formula, symmetry, case, functional, remark, result
BiIn₂Se₄, "P4/nnc, no. 126", "point defect N_Se, defect formation energy minimized over growth conditions", ML-r2SCAN+rVV10 with HSE06 band edges, further charges may be stable, formation energy with the Fermi level at midgap 2.7 eV
TaB on β-Ga2O3(001), -, -, ML-r2SCAN with HSE06 band edges, this method failed a lab check, φ_Bn 0.2 eV
"a-Te-Se-As-Ge (28 at.% Se, 25 at.% As and 13 at.% Ge, balance Te)", -, -, ML-DFT-HSE06, a learned potential made the glass, estimated E_g (without band tails) 1.7 eV
Ba₃Fe₂PbO₉, "P6₃mc, no. 186", T/K = 300, ML-r2SCAN+U, -, phonon thermal conductivity of the isotopically pure crystal 2.0 W/(m K)
PbTiO₃/SrTi₀.₅Sn₀.₅O₃ heterojunction grown on PbZr₀.₂₅Ti₀.₇₅O₃(001), -, -, an ML model of a dielectric-dependent hybrid+SOC, this method failed a lab check, CBO (SrSn₀.₅Ti₀.₅O₃ relative to PbTiO₃) 1.4 eV
Co2NiAg2F15, P-42m, -, ML-r2SCAN+U and HSE06, -, high-frequency relative permittivity 3.7
HfMo₂O₆, "Pbcn, no. 60", -, ML-DFT-r2SCAN, -, shear modulus μ 92 GPa
β-Al0.75Ga1.25O3/β-In0.5Ga1.5O3 on β-Ga2O3(−201), -, -, an ML model of a dielectric-dependent hybrid+SOC, this method failed a lab check, CBO (β-In₀.₅Ga₁.₅O₃ relative to β-Al₀.₇₅Ga₁.₂₅O₃) -0.8 eV
Ag₄₀As₇PSe₃₂, "P1, no. 1", "(1-11) surface plane, from the bulk band edges", ML-DFT-HSE06, -, IP 5.7 eV
β-Ga₁.₇₅Al₀.₂₅O₃/β-Al₀.₂₅In₀.₅Ga₁.₂₅O₃ heterojunction grown on β-Ga₂O₃(−201), -, -, an ML model of a dielectric-dependent hybrid+SOC, this method failed a lab check, CBO (β-Al₀.₂₅In₀.₅Ga₁.₂₅O₃ relative to β-Al₀.₂₅Ga₁.₇₅O₃) -0.2 eV
ordered LiBa₀.₅Ca₁.₅Cd₂AlN₄, "C2/m, no. 12", -, ML-DFT-r2SCAN, -, estimated VBM–CBM gap 1.3 eV
SmCoSi₂, "Cmcm, no. 63", -, ML-DFT-r2SCAN, 4f levels left out, estimated VBM–CBM gap 0.0 eV
amorphous SiO2/HfO2 with an oxide layer of 50% Ga and 50% Pb, -, -, ML-DFT-r2SCAN, a learned potential made the glass; this method failed a lab check; the HfO2 is largely crystalline, V_th shift -0.56 V
1L PtS₂ in contact with As(0001), -, -, ML-r2SCAN+rVV10 with HSE06 band edges, this method failed a lab check, φ_Bn 0.4 eV
amorphous As87Al10Y3 oxynitride with 35% N, -, -, ML-DFT-HSE06, a learned potential made the glass, estimated E_g including tail states 3.3 eV
amorphous La44Mg33As23 oxide, -, -, ML-DFT-HSE06, a learned potential made the glass, estimated E_g including tail states 4.9 eV